According to ML-DFT-r2SCAN, La3NiAl3Si2 (space group P-62m) has a Ranganathan–Ostoja-Starzewski anisotropy index of 2.29.

According to ML-DFT-r2SCAN, Mg$_4$Be$_3$Ge$_3$O$_{12}$S (space group P-1) has a Ranganathan–Ostoja-Starzewski anisotropy index of 0.40.

According to ML-DFT-r2SCAN, V7FeCo2As7Pt37 (space group Cmc21) has a Ranganathan–Ostoja-Starzewski anisotropy index of 0.224.

According to ML-DFT-r2SCAN, Sc$_3$CuIn$_2$ (space group P4/mmm) has a Ranganathan–Ostoja-Starzewski anisotropy index of 1.15.